| formula | symmetry | case | functional | remark | result |
|---|---|---|---|---|---|
| Rh2Ge3Se3 | R-3 | As on Se's site | ML-r2SCAN with HSE06 band edges | further charges may be stable | transition level above valence band (0/-1) 0.00 eV |
| Mo12PtGe3 | Pmmm | - | ML-r2SCAN | - | plasma frequency 3.71 eV |
| CrS2Br2 homobilayer | - | - | ML-r2SCAN+rVV10 | this method failed a lab check | work of separation 0.216 J/m² |
| amorphous Ta46Si35Al19 oxynitride with 38% N | - | - | ML-r2SCAN | a learned potential made the glass | formation energy -2.15 eV/atom |
| tetragonal CsMgAs | P4/nmm | (001) face | ML-r2SCAN+rVV10 | - | ionization energy 1.51 eV |
| Hf7TiO16 | P-42m | - | ML-r2SCAN | - | electronic permittivity by r2SCAN 4.85 |
| tetragonal NiRh8 | I4/mmm | (101) face | ML-r2SCAN | - | surface energy 2.45 J/m2 |
| triclinic Cs4NpTl6Br8F6 | P-1 | - | ML-HSE06 | - | predicted band gap 2.63 eV |